Surrogate-model predictions

film of Pb(001) on C-terminated tungsten carbide-structured WC(0001)
functional: ML-r²SCAN+rVV10
remark: this method has passed no lab check, and failed one on pairs that react
work of separation: 2.15 J m⁻²

Pm-3n Mo3Ge(100) on P42/n Zr3Ge(100)
functional: ML-r²SCAN+rVV10
work of separation: 4.03 J m⁻²

InAs(110) on MgH2(110)
functional: ML-r²SCAN+rVV10
work of separation: 0.43 J m⁻²

TiB(001) on RbCl(110)
functional: ML-r²SCAN+rVV10
remark: this method failed a lab check: work of separation
work of separation: 0.77 J m⁻²

Fd-3m YIr2(111) on Fm-3m Ni(111)
functional: ML-r²SCAN+rVV10
work of separation: 3.58 J m⁻²

Fd-3m Bi2Ir2O7(100) on Fm-3m Pb(100)
functional: ML-r²SCAN+rVV10
work of separation: 1.24 J m⁻²

Li3Sb(100) on MgO(100)
functional: ML-r²SCAN+rVV10
work of separation: 0.74 J m⁻²

LiPb(10-11) on AgYTe2(100)
functional: ML-r²SCAN+rVV10
remark: this method failed a lab check: work of separation
work of separation: 0.56 J m⁻²

Pt2Te3(0001) on ZrPtGe(001)
functional: ML-r²SCAN+rVV10
work of separation: 1.41 J m⁻²

WSi2(110) on VIr3(111)
functional: ML-r²SCAN+rVV10
work of separation: 5.24 J m⁻²

R-3c Ni3C(10-14) on Pm-3m HfRu(110)
functional: ML-r²SCAN+rVV10
work of separation: 4.56 J m⁻²

HfN(100) on NiAs(10-11)
functional: ML-r²SCAN+rVV10
work of separation: 2.51 J m⁻²

P4/nmm NdOCl(001) on R-3m LiCoO2(10-14)
functional: ML-r²SCAN+rVV10
work of separation: 0.49 J m⁻²

P2/c ScNbO4(010) on P-421m AgYTe2(001)
functional: ML-r²SCAN+rVV10
work of separation: 0.77 J m⁻²

RbLaS2(0001) on GaP(111)B
functional: ML-r²SCAN+rVV10
work of separation: 0.56 J m⁻²

cubic CdSe(111)A on MnTe(0001)
functional: ML-r²SCAN+rVV10
work of separation: 1.08 J m⁻²